Read every value below as a machine-learned estimate of what the stated method would give, not as a calculation or measurement. Some random noise has been added.

The ML-HSE06 hybrid DFT binding energy (positive if they attract) (between neutral defects) for the (Sc_{Zn}–C_{i}) defect complex in cubic zinc telluride is 2.4 eV.
What does ML-HSE06 hybrid DFT give for the binding energy (positive if they attract) (between neutral defects) of a vacancy of O next to Li on Al's site in theta-Al2O3 (C2/m)? about 6.6 eV.
The entry for the Au–Au complex (Au_Si–Au_Si) in ZrSiO4 (I4_1/amd, #141) records the ML-HSE06 hybrid DFT pair binding energy (neutral defects, > 0 is attractive) as about 1.7 eV.
Within ML-HSE06 hybrid DFT, the binding energy for an extra H atom on the monolayer paired with an adsorbed H atom at nearest-neighbour distance in ML WS<sub>2</sub> (remark: all defects neutral) comes to about 2.3 eV.
The ML-r2SCAN+rVV10 result for the relaxed interfacial work of separation of a film of Al<sub>3</sub>Sc (111) on Zr-ended ZrB<sub>2</sub> (0001) (aluminium diboride structure) with B at 6.2 atoms per nm² at the interface (remark: this method has passed no lab check, and failed one on pairs that react) is 3.50 J m⁻².
The binding energy (positive if bound) for neutral pair from neutral constituents that ML-HSE06 hybrid DFT assigns to Moᵢ-N(O) in rhombohedral perovskite LaAlO₃ is 3.9 eV.
The ML-HSE06 hybrid DFT data give the pairing energy (neutral pair from neutral constituents, energy cost of separating the pair) for a Zr–Ni defect pair (Zr_{i}–Ni_{In}) in cubic diindium trioxide as 3.5 eV.
Evaluating the minimum segregation energy (interface minus semiconductor interior, at the most favourable site) for a single Ga atom replacing Si at the boundary between Si (110) and a film of Al (remark: an idealized interface) with ML-r2SCAN meta-GGA gives -0.79 eV.
At the ML-HSE06 hybrid DFT level, the binding energy (cost of moving the two defects far apart, all species neutral) for the Ta-on-W substitution and the Ta adatom side by side in ML WS<sub>2</sub> is 2.0 eV.
Note on Bi (0001) on Mo-ended SrMoO<sub>3</sub> (001) (cubic perovskite structure) with 6.4 Si atoms per square nanometre between them (remark: not checked against measurements): work of adhesion (energy per area to part the interface into relaxed surfaces, leaving the impurity where the energy is lower) with ML-r2SCAN meta-GGA is 0.4 J m⁻².
At the ML-HSE06 hybrid DFT level, the sequential binding energy (energy with which the preformed neutral cluster holds one further neutral interstitial) for the GaV complex in Si (silicon) with one Nb atom in an interstitial position attached is 3.0 eV.
For reference, the ML-r2SCAN+rVV10 impurity-modified work of separation for the Cu (001)/TiO2-ended BaTiO<sub>3</sub> (001) (cubic perovskite structure) boundary decorated with an amount of O equivalent to 0.62 ML (remark: this method failed a lab check: a work of adhesion's change between two substrates) is 1.2 J m⁻².
What does ML-HSE06 hybrid DFT give for the pair binding energy (energy cost of separating the pair) for neutral pair from neutral constituents of In on Ti's site next to interstitial W in rutile TiO2 (P42/mnm)? 3.23 eV.
